Learned estimates of DFT results:

ML-r²SCAN run on orthorhombic ScInGaAl (#47) finished: ε_2 at 0.5 eV excluding the intraband (Drude) term = 18
ML-r²SCAN run on triclinic Rh(SO4)F (#2), temp. 300 K finished: thermal diffusivity of the lattice = 3.3 mm²/s
ML-r²SCAN run on rhombohedral CsZn2(BO3)Cl2 (#155), temp. 300 K finished: phonon frequency below which 50% of the heat is carried = 48 cm-1
ML-r²SCAN run on monoclinic Ba2IrRuO6 (#15) finished: spin polarization ratio at the Fermi level = -82 %